Neural-network predictions for known or invented materials:

Calculations on a film of Li₂S(110) (Fm3̄m) on CaMg₂Sb₂(101̄1) (P3̄m1) with ML-r2SCAN+rVV10 yield a shortest nearest-neighbour distance across the interface of 2.48 Å.

With ML-r2SCAN meta-GGA, we obtain for thallium tetrafluoroaluminate (TlAlF₄) (space group P4/mmm) a me* in the ab plane of 0.47 mₑ.